Q: What does ML-DFT-HSE06 give for TlRb$_{16}$In$_7$B$_8$O$_{32}$ (I-4)?
A: The net magnetic moment μ is 0.00 μB per atom.

Q: What does ML-PBE0, of the electrons alone, at long wavelengths give for DyGa$_3$O$_6$ (R3)?
A: The refractive index is 2.0.

Q: What does ML-DFT-r2SCAN give for CdMgO2 (Pmn21)?
A: The maximum energy harvesting figure of merit is 20.3 GPa.

Q: What does ML-r2SCAN+rVV10 give for Ag$_2$ZnSnTe$_4$ (I-4)?
A: The net magnetic moment μ is 0.00 μB per atom.